Machine-learning estimates for materials that may not exist (not calculations):

Fr6Y4Cd2Hg3F28 (P21) by ML-r²SCAN -> formation energy from the elements -3.2 eV/atom
LiAs3O8 (P2/c) by ML-r2SCAN+rVV10 -> formation energy from the elements -1.5 eV/atom
HfHgVNaO4 (P-1) by ML-HSE -> formation energy from the elements -2.4 eV/atom
yttrium cobalt carbide Y2CoC2 (I4/mmm) by ML-r²SCAN -> formation energy from the elements -0.3 eV/atom
B3ZnGa3 (Pmc21) by ML-r²SCAN -> formation energy from the elements 0.1 eV/atom
W18Ti2Ca5Li5O40 (P1) by ML-r2SCAN+U -> formation energy from the elements -2.2 eV/atom
Lu2O2CN2 (P-3m1) by ML-r²SCAN -> formation energy from the elements -2.4 eV/atom
Mg2Ta6TiNb3 (P63/mmc) by ML-r²SCAN -> formation energy from the elements 0.1 eV/atom
LaAlTi2Sb2O12 (P2/c) by ML-r²SCAN -> formation energy from the elements -2.8 eV/atom
GaC2P (Pmc21) by ML-r²SCAN -> formation energy from the elements 0.0 eV/atom
PtCuAsS2 (Cmc21) by ML-rev-vdW-DF2 -> formation energy from the elements -0.4 eV/atom
YZrGa intermetallic (I4/mmm) by ML-r²SCAN -> formation energy from the elements -0.5 eV/atom